platinum ditelluride monolayer/PtTe
functional: ML-r²SCAN+rVV10 with HSE06 band edges
remark: this method failed a lab check
electron barrier height: 0.8 eV

cadmium diarsenide (100) covered by niobium diboride (10-11)
functional: ML-r²SCAN+rVV10 with HSE06 band edges
remark: this method failed a lab check
electron barrier height: 0.1 eV